- C18H15BrN4O2 in P-1: ML-r²SCAN+rVV10 estimated band gap 2.61 eV
- In2BaO4 in Pnma, (Ba_In + In_Ba) defect complex, charge: 0: ML-r²SCAN energy to exchange two nearby atoms 2.74 eV
- SnCdRb2O4(001) surface in I-4: ML-GGA-PBEsol surface energy 0.52 J/m2
- 1L-GaTe on an AuAl2(111) electrode: ML-r²SCAN+rVV10 with HSE06 band edges (remark: this method failed a lab check) electron barrier 0.56 eV
- FeB4 in Immm, (015) surface: ML-r²SCAN surface energy 2.10 J/m2
- Ce(001) on SiC(11−20) (4H structure): ML-r²SCAN+rVV10 with HSE06 band edges electron barrier 1.51 eV
- CoZnAc2O6 in R-3: ML-r²SCAN+U formation energy -2.61 eV/atom
- Zr5Pb3 on Ge(111): ML-r²SCAN with HSE06 band edges (remark: this method failed a lab check) electron barrier 0.52 eV
- non-crystalline SiBN:H (19 at.% Si, 62 at.% B, 12 at.% N and 7 at.% H, ρ = 2.339 g/cm³): ML-r²SCAN+rVV10 (remark: a learned potential made the glass) formation energy 0.00 eV/atom
- Sr9Bi4O3 in I4mm, interstitial Sr, in the growth that favours it most: ML-r²SCAN with HSE06 band edges (remark: further charges may be stable) formation energy with Fermi level in mid gap 1.27 eV
- BiYLa in I4/mmm: ML-r²SCAN bulk modulus 53 GPa
- RbGeCl3 (rubidium germanium chloride) in Pna2_1, (120) slab: ML-r²SCAN+rVV10 surface energy 0.19 J/m2
- K on BAs(110): ML-r²SCAN interface energy 0.11 J/m²
- non-crystalline Y24.1Zr10.1Sr4.7O61.1: ML-r²SCAN+rVV10 (remark: a learned potential made the glass) density 5.10 g/cm³
- Ga2AsP(110) contacted by HfGa2: ML-r²SCAN interface energy 0.93 J/m²
- Cu3Ag3P2S8 in P1, Ag-site Rh: an ML model of the study of a defect (r²SCAN, against HSE06's band edges) (remark: further charges may be stable) defect's formation energy in mid-gap, under the growth that favours it 2.05 eV
- Sn2Ca5P6 in Pbam: ML-r²SCAN static dielectric constant 18.1
- BeAu on Ga2AsSb(001): ML-r²SCAN interface energy 0.68 J/m²
- Hg5Si in Cmcm: ML-r²SCAN formation energy 0.13 eV/atom
- GaAuNi6 in P4/mmm: ML-r²SCAN shear modulus 75 GPa
- I41/amd Sn(110) on Fm-3m PbSe(100): ML-r²SCAN+rVV10 with HSE06 band edges (remark: this method failed a lab check) electron barrier -0.05 eV
- amorphous Ti92Co8 oxide: ML-r²SCAN+rVV10 (remark: a learned potential made the glass) formation energy -3.19 eV/atom
- Pd2TaSb(101) surface in Pnma: ML-r²SCAN work function 4.63 eV
- GaEuBa in P2_13: ML-r²SCAN shear modulus 11.3 GPa